Estimates for ideal, clean interfaces

compound; theory; remark; result
YB4 (110)/FePd (001) stack; ML-estimated r2SCAN+rVV10; -; work per unit area to separate the interface into two free surfaces 4.5 J/m2
CoAl(110) on CdF2(111) (fluorite structure); ML-estimated r2SCAN+rVV10; this method failed a lab check: a work of adhesion's change between two substrates; reversible work per unit area to separate the interface into two free surfaces 1.1 J/m2
Ba(110) on Sr-ended SrSnO3(010) (orthorhombic perovskite structure); ML-estimated r2SCAN+rVV10; this method failed a lab check: a work of adhesion's change between two substrates; reversible work per unit area to separate the interface into two free surfaces 1.1 J/m2
ScAl3 (110)/Cr3C2 (101) stack; ML-estimated r2SCAN+rVV10; -; work per unit area to separate the interface into two free surfaces 4.1 J/m2
Pb (100)/AgGaSe2 (101) stack; ML-estimated r2SCAN+rVV10; this method failed a lab check: work of separation; work per unit area to separate the interface into two free surfaces 0.6 J/m2
TiAl (001)/ScAl3 (100) stack; ML-estimated r2SCAN+rVV10; -; work per unit area to separate the interface into two free surfaces 4.9 J/m2
Pt2B (0001)/Al (100) stack; ML-estimated r2SCAN+rVV10; -; work per unit area to separate the interface into two free surfaces 3.5 J/m2
LaMg2 (111)/A15 W (111) stack; ML-estimated r2SCAN+rVV10; -; work per unit area to separate the interface into two free surfaces 3.5 J/m2